# Properties predicted by machine learning for real and hypothetical materials

Compound & Symmetry & Case & Functional & Remark & Result \\
\hline
non-crystalline Si$_{21.3}$Al$_{9.8}$B$_{4.9}$Lu$_{4.9}$O$_{33.1}$N$_{26}$ & - & - & ML-r2SCAN with HSE06's shift & a learned potential made the glass; this method failed a lab check & refractive index at a wavelength of 633 nm 1.82 \\
Li2MgSbH2Pd7 & P2/m & - & ML-r2SCAN & - & ρ 8.8 g/cc \\
Fe4Te4I3Br21 & C2 & - & ML-r2SCAN+U+rVV10 & - & splitting between the lowest CB and the next like-spin CB 0.0 eV \\
CaSnOs6Pb8O31 & R3m & - & ML-r2SCAN & - & spontaneous magnetization 0.01 T \\
K$_2$CuAuBr$_6$ & I4/mmm & - & ML-r2SCAN+rVV10 & - & maximum phonon gap 54 cm^-1 \\
SrBi$_2$F$_8$ & I422 & - & ML-r2SCAN & - & highest longitudinal piezoelectric coefficient g 9 mV m/N \\
wurtzite-derived Mg$_2$PN$_3$ & - & interstitial copper (Cu$_{i}$), in the growth regime where the defect forms most readily & ML-r2SCAN with HSE06 band edges & further charges may be stable & formation energy at the VBM for charge state +2 1.9 eV \\
TaMo$_3$Ga$_2$C$_2$ & P3m1 & - & ML-r2SCAN & - & minimum plasma frequency 2.4 eV \\